## Ni1 Se1 Ta1 Te1 in Pmna
ML-r2SCAN+rVV10 results
ε2 at 1.25 eV excluding the intraband (Drude) term: 10.4

## O2 Ti3 Zr1 in Fddd
ML-DFT-r2SCAN results
ε2 at 1.25 eV excluding the intraband (Drude) term: 30.1

## Hf2Sn2Bi in P4/mbm
ML-r2SCAN+rVV10 results
ε2 at 1.25 eV excluding the intraband (Drude) term: 32.4

## Sr2PdGa3 in Pmm2
ML-DFT-r2SCAN results
ε2 at 1.25 eV excluding the intraband (Drude) term: 21.2

## LaCoAu6 in P4/mmm
ML-DFT-r2SCAN results
ε2 at 1.25 eV excluding the intraband (Drude) term: 33.3

## Au1 Ba1 Co1 Si2 in I-4m2
ML-DFT-r2SCAN results
ε2 at 1.25 eV excluding the intraband (Drude) term: 18.4

## Au5 Ga2 La1 Ni1 in P4/mmm
ML-DFT-r2SCAN results
ε2 at 1.25 eV excluding the intraband (Drude) term: 30.1

## ZrNi3S4 in R-3m
ML-r2SCAN+rVV10 results
ε2 at 1.25 eV excluding the intraband (Drude) term: 15.9

## Zn11In3Rh6Au17 in R3m
ML-DFT-r2SCAN results
ε2 at 1.25 eV excluding the intraband (Drude) term: 28.5

## Ba1 Bi4 Pd2 Sr7 in R-3m
ML-r2SCAN+rVV10 results
ε2 at 1.25 eV excluding the intraband (Drude) term: 5.40

## Ni2Al3B2N3 in I4/mmm
ML-DFT-r2SCAN results
ε2 at 1.25 eV excluding the intraband (Drude) term: 7.8

## F2IrB6 in Pbam
ML-DFT-r2SCAN results
ε2 at 1.25 eV excluding the intraband (Drude) term: 4.53

## C3 O3 Ti4 W2 in C2/c
ML-DFT-r2SCAN results
ε2 at 1.25 eV excluding the intraband (Drude) term: 30.3

## Mg3 Y1 in Pm-3m
ML-DFT-r2SCAN results
ε2 at 1.25 eV excluding the intraband (Drude) term: 20.7

## Hf3SiNi7IrPd3 in I4/mmm
ML-DFT-r2SCAN results
ε2 at 1.25 eV excluding the intraband (Drude) term: 35.5

## La3Y3Cu2Ge2Ru2 in I-42m
ML-DFT-r2SCAN results
ε2 at 1.25 eV excluding the intraband (Drude) term: 25.9

## Sr8CuPt3Au8 in C2/m
ML-DFT-r2SCAN results
ε2 at 1.25 eV excluding the intraband (Drude) term: 16.1

## Ca2CuIn3Ge4 in P-4m2
ML-DFT-r2SCAN results
ε2 at 1.25 eV excluding the intraband (Drude) term: 16.7

## Ag1 S1 Y2 in Cmcm
ML-DFT-r2SCAN results
ε2 at 1.25 eV excluding the intraband (Drude) term: 21.3

## Ba3MgRh3 in Cmcm
ML-DFT-r2SCAN results
ε2 at 1.25 eV excluding the intraband (Drude) term: 20.9

## Sc4Ru2Al in R-3m
ML-DFT-r2SCAN results
ε2 at 1.25 eV excluding the intraband (Drude) term: 25.5

## Al1 Hf2 Zn2 in Cmmm
ML-DFT-r2SCAN results
ε2 at 1.25 eV excluding the intraband (Drude) term: 28.8

## Ag15 Cu5 In4 Te4 in P3
ML-DFT-r2SCAN results
ε2 at 1.25 eV excluding the intraband (Drude) term: 32.3

## Ca3LaRh8 in R3m
ML-DFT-r2SCAN results
ε2 at 1.25 eV excluding the intraband (Drude) term: 52.0